- MgS0.875Se0.125/Al0.375Ga0.625As on GaAs0.5Sb0.5(001): ML-HSE06 + spin-orbit coupling (remark: this method failed a lab check) band offset VBM(first layer) − VBM(second layer) -2.13 eV
- In0.125Ga0.875As/In0.625Al0.3125Ga0.0625P on GaAs(001): ML-HSE06 + spin-orbit coupling (remark: this method failed a lab check) band offset VBM(first layer) − VBM(second layer) 0.64 eV
- interface of InGaP (In fraction 0.9375) with AlGaSb (Al fraction 0.625) (substrate: InP(001)): ML-HSE06 + spin-orbit coupling (remark: this method failed a lab check) band offset VBM(first layer) − VBM(second layer) -1.03 eV
- interface of HgSSe (Se fraction 0.8125) with InAlAs (In fraction 0.625) (substrate: InAs(110)): ML-HSE06 + spin-orbit coupling (remark: this method failed a lab check) band offset VBM(first layer) − VBM(second layer) -0.07 eV
- interface of GaAsP (P fraction 0.5) with GaAs (substrate: GaP(001)): ML-HSE06 + spin-orbit coupling (remark: this method failed a lab check) band offset VBM(first layer) − VBM(second layer) -0.33 eV
- interface of GaAsP (P fraction 0.375) with Al₀.₀₆₂₅Ga₀.₉₃₇₅As₀.₃₇₅P₀.₆₂₅ (substrate: GaAs(001)): ML-HSE06 + spin-orbit coupling (remark: this method failed a lab check) band offset VBM(first layer) − VBM(second layer) 0.10 eV
- Hg0.375Cd0.125Mg0.5Te/Cd0.5Mg0.5Te on CdSe0.25Te0.75(001): ML-HSE06 + spin-orbit coupling (remark: this method failed a lab check) band offset VBM(first layer) − VBM(second layer) 0.23 eV
- interface of AlAs₀.₀₆₂₅P₀.₆₈₇₅Sb₀.₂₅ with Si (substrate: Si₀.₇₅Ge₀.₂₅(001)): ML-HSE06 + spin-orbit coupling (remark: this method failed a lab check) band offset VBM(first layer) − VBM(second layer) 0.11 eV
- Al0.3125Ga0.6875N/In0.1875Al0.8125N on GaN(0001): ML-HSE06 + spin-orbit coupling (remark: this method failed a lab check) band offset VBM(first layer) − VBM(second layer) 0.07 eV
- interface of In₀.₂₅Ga₀.₇₅As₀.₁₈₇₅Sb₀.₈₁₂₅ with In₀.₄₃₇₅Al₀.₁₂₅Ga₀.₄₃₇₅As₀.₇₅Sb₀.₂₅ (substrate: InAs(001)): ML-HSE06 + spin-orbit coupling (remark: this method failed a lab check) band offset VBM(first layer) − VBM(second layer) 0.31 eV
- interface of InAlAs (In fraction 0.3125) with InGaP (In fraction 0.5) (substrate: InP(110)): ML-HSE06 + spin-orbit coupling (remark: this method failed a lab check) band offset VBM(first layer) − VBM(second layer) 0.01 eV
- interface of InGaN (In fraction 0.25) with InAlN (In fraction 0.0625) (substrate: Mg₀.₁₈₇₅Zn₀.₈₁₂₅O(0001)): ML-HSE06 + spin-orbit coupling (remark: this method failed a lab check) band offset VBM(first layer) − VBM(second layer) 0.67 eV
- interface of AlSb with ZnSTe (Te fraction 0.8125) (substrate: InAs(001)): ML-HSE06 + spin-orbit coupling (remark: this method failed a lab check) band offset VBM(first layer) − VBM(second layer) 0.44 eV
- Ge/C0.03125Ge0.96875 on Si(001): ML-HSE06 + spin-orbit coupling (remark: this method failed a lab check) band offset VBM(first layer) − VBM(second layer) 0.02 eV
- Mg0.25Zn0.75O/In0.125Al0.3125Ga0.5625N on Al0.1875Ga0.8125N(10−10): ML-HSE06 + spin-orbit coupling (remark: this method failed a lab check) band offset VBM(first layer) − VBM(second layer) -0.07 eV
- interface of AlGaSb (Al fraction 0.3125) with AlAsSb (Sb fraction 0.1875) (substrate: InAs(110)): ML-HSE06 + spin-orbit coupling (remark: this method failed a lab check) band offset VBM(first layer) − VBM(second layer) 0.64 eV